# A fitted model's guesses for possibly hypothetical materials

crystalline Ir3Zr–amorphous Al2O3 interface, with 2 interfacial O atoms per nm²; ML-r2SCAN meta-GGA (remark: a learned potential made the glass); rigid work of separation: 2.9 J m-2
orthorhombic TaSc2B6 (No. 55); ML-r2SCAN meta-GGA; predicted band gap: 0.0 eV
hexagonal BiRbSe2 (No. 194); ML-r²SCAN+rVV10 (remark: without LO-TO splitting); maximum zone-center phonon frequency (no LO-TO splitting): 169 cm⁻¹
tetragonal ThNI (No. 129), N on the I site (N_I); ML-HSE06 hybrid DFT (remark: further charges may be stable); transition level ε(+/0) measured from the VBM: 1.4 eV
Au(001) on MgWO4(−111) (wolframite structure); ML-r²SCAN+rVV10 with HSE06 band edges; n-type barrier height: 1.1 eV
Y0.5La0.5ScO3/YScO3 on a (001) SrTiO3 substrate; an ML model of a dielectric-dependent hybrid + spin-orbit coupling (remark: this method failed a lab check); hole barrier from La0.5Y0.5ScO3 into YScO3: 0.0 eV
BiGaO3/KTaO3 on PbHf0.25Ti0.75O3(001); an ML model of a dielectric-dependent hybrid + spin-orbit coupling (remark: this method failed a lab check); hole barrier from BiGaO3 into KTaO3: 0.9 eV
orthorhombic Hf3Ge2As4 (No. 62); ML-r²SCAN+rVV10; formation energy per atom: -0.8 eV atom⁻¹
Ca (111) coating on KBr (001) (rock salt type); ML-r²SCAN+rVV10 (remark: this method failed a lab check); work of separation W_sep: 0.2 J m-2
trigonal AlInCaF6 (No. 149); ML-rev-vdW-DF2; formation energy per atom: -3.3 eV atom⁻¹
Gd2VO4(AsO4) (I-4m2); ML-PBE0; predicted band gap: 5.9 eV
KNb0.75Ta0.25O3/SrTiO3 on a (001) NaSbO3 substrate; an ML model of a dielectric-dependent hybrid + spin-orbit coupling (remark: this method failed a lab check); hole barrier from KTa0.25Nb0.75O3 into SrTiO3: -0.3 eV
I4/mcm Ta2Si(112) on P63/mmc Ti2AlN(0001), fit 2; ML-r²SCAN+rVV10 (remark: this method failed a lab check); work of separation W_sep: 4.5 J m-2
hexagonal Pt3SeO8 (No. 186); ML-r2SCAN meta-GGA; shear modulus G: 39 GPa
MgV4AlC2 (P-6m2), (11-22) surface; ML-DFT (PBEsol); surface energy: 2.3 J m-2
β-Ga2O3/β-Ga1.75Al0.25O3 on a (−201) β-Al0.75In0.5Ga0.75O3 substrate; an ML model of a dielectric-dependent hybrid + spin-orbit coupling (remark: this method failed a lab check); electron barrier from β-Ga2O3 into β-Al0.25Ga1.75O3: 0.2 eV
orthorhombic MgBaSiO4 (No. 62), (100) slab, from the bulk band edges; ML-r2SCAN meta-GGA; E_vac − E_VBM: 4.5 eV
orthorhombic Zr2HfC3 (No. 71); ML-r²SCAN+rVV10; formation energy per atom: -1.1 eV atom⁻¹
single-layer WSi2N4 supported on Nb (110); ML-r²SCAN+rVV10; unrelaxed W_sep: 0.5 J m-2
Zn2BeSe3 (I-4m2); ML-r2SCAN meta-GGA; ion-clamped dielectric constant (r²SCAN): 6.1
orthorhombic CeLiRbO3 (No. 63), at T = 300 K; ML-r2SCAN meta-GGA; phonon thermal conductivity of the isotopically pure crystal: 3 W/mK
Y2Ti4O11 (C2/c); ML-r2SCAN meta-GGA; formation energy per atom: -3.5 eV atom⁻¹
amorphous Ge16Te40Se44; ML-r²SCAN+D3 (remark: a learned potential made the glass); predicted electronic gap not counting tail states: 1.3 eV
orthorhombic FeMn2Li6Si3O12 (No. 31); ML-HSE06 hybrid DFT; predicted band gap: 3.5 eV